Learned estimates of DFT results for materials that may not exist

compound  functional  remark  work of separation [J/m²]
cubic MgAl<sub>2</sub>O<sub>4</sub>(100) covered by β-Mo<sub>2</sub>N(001)  ML-r2SCAN+rVV10  this method failed a lab check  2.2
hexagonal MoTe<sub>2</sub>(0001) covered by cubic SiGe(110), lattice match 2  ML-r2SCAN+rVV10  this method failed a lab check  0.3
Fm-3m PrN(100) on C2/c Y2MoO6(010)  ML-r2SCAN+rVV10  this method failed a lab check  1.1
F-43m AlSb(110) on Fm-3m Co2MnAl(111)  ML-r2SCAN+rVV10  this method failed a lab check  2.8
rhombohedral Bi<sub>2</sub>Te<sub>2</sub>S(0001) covered by tetragonal VNi<sub>3</sub>(112)  ML-r2SCAN+rVV10  this method failed a lab check  1.4
orthorhombic SrSn(010) covered by bcc Ta(100)  ML-r2SCAN+rVV10  this method failed a lab check  1.5
defect chalcopyrite ZnIn<sub>2</sub>Te<sub>4</sub>(100) covered by tetragonal TaP(101)  ML-r2SCAN+rVV10  this method failed a lab check  1.2
F-43m CdTe(110) on Fd-3m ZrMo2(100)  ML-r2SCAN+rVV10  this method failed a lab check  2.4
cubic CsPbCl<sub>3</sub>(100) covered by tetragonal NbPd<sub>3</sub>(001)  ML-r2SCAN+rVV10  this method failed a lab check  1.3
cubic Ni<sub>3</sub>Ge(110) covered by rock-salt ThSe(100), lattice match 3  ML-r2SCAN+rVV10  this method failed a lab check  3.0
monoclinic In<sub>2</sub>Ge<sub>2</sub>O<sub>7</sub>(110) covered by tetragonal Rb<sub>2</sub>HgO<sub>2</sub>(001)  ML-r2SCAN+rVV10  this method failed a lab check  0.5
tetragonal HgCdTe<sub>2</sub>(001) [zincblende (100)] covered by half-Heusler LiAlSi(110)  ML-r2SCAN+rVV10  this method failed a lab check  0.8
rhombohedral AlF<sub>3</sub>(10-14) covered by L10 NbIr(100)  ML-r2SCAN+rVV10  this method failed a lab check  1.2
orthorhombic SrGeO<sub>3</sub>(010) covered by rhombohedral SrZrN<sub>2</sub>(10-14), lattice match 2  ML-r2SCAN+rVV10  this method failed a lab check  2.3
tetragonal Bi<sub>2</sub>OS<sub>2</sub>(001) covered by trigonal ZrTe<sub>2</sub>(0001)  ML-r2SCAN+rVV10  this method failed a lab check  0.3
monoclinic TaON(11-1) covered by cubic CaO(100)  ML-r2SCAN+rVV10  this method failed a lab check  0.8
A15 Nb<sub>3</sub>Te(100) covered by orthorhombic Fe<sub>3</sub>Al<sub>2</sub>Si<sub>4</sub>(010), lattice match 3  ML-r2SCAN+rVV10  this method failed a lab check  3.8
tetragonal Ba<sub>4</sub>Sb<sub>2</sub>O(001) covered by fcc Pt(111)  ML-r2SCAN+rVV10  this method failed a lab check  1.9
P-3m1 MgCl2(0001) on Fd-3m Si(110), fit 3  ML-r2SCAN+rVV10  this method failed a lab check  0.2
P4132 Nb3Al2C(110) on Pmmn Cu3Al(001)  ML-r2SCAN+rVV10  this method failed a lab check  3.2
Pnnm CuSe2(010) on Fm-3m Cu(111), fit 2  ML-r2SCAN+rVV10  this method failed a lab check  1.7
P42/nmc ZrO2(001) on Immm Na2PtO2(011)  ML-r2SCAN+rVV10  this method failed a lab check  0.7
monoclinic CuNbO<sub>3</sub>(110) covered by tetragonal Ga<sub>2</sub>AsP(100) [zincblende (110)], lattice match 2  ML-r2SCAN+rVV10  this method failed a lab check  0.9
orthorhombic ZnSiN<sub>2</sub>(100) covered by bcc Li(100)  ML-r2SCAN+rVV10  this method failed a lab check  2.2